Surrogate-model predictions.

| Compound | Space group | Method | Predicted band-gap energy [eV] |
|---|---|---|---|
| La₃Ga₂Te₆AuS₂ | No. 161 | ML-GW (G0W0 from HSE06) | 1.8 |
| Ra₆Lu₅Np₃O₂₁ | No. 14 | ML-HSE06 | 2.9 |
| K2(NO3)(N3) | Pmc21 | ML-HSE06 | 3.6 |
| CsK₆Li₅Mg₅Zn₆RaF₃₆ | No. 8 | ML-HSE06 | 7.4 |
| Hf₆Al₂InAs₂N₅ | No. 38 | ML-HSE06 | 0.0 |
| Na3PtRh3O8 | P-1 | ML-HSE06 | 3.0 |
| CsBiTeSe | No. 15 | ML-HSE06 | 1.5 |
| C₈H₁₄S₄ | No. 2 | ML-HSE06 | 4.6 |